# ML estimates for materials that may not exist

[ML-RPBE] Ba2Mg16Ga (space group R3m), (0001) surface: E_ad of N using RPBE = -0.84 eV
[ML-RPBE] Ca2TaTe4 (space group #2), (001) surface plane: E_ad of H using RPBE = 0.38 eV